Approximate values from a learned model for real and hypothetical materials:

crystal & symmetry & method & mean electron mass [electron masses] \\
\hline
Cd2ZnO3 & Imm2 & ML-DFT-r2SCAN & 0.11 \\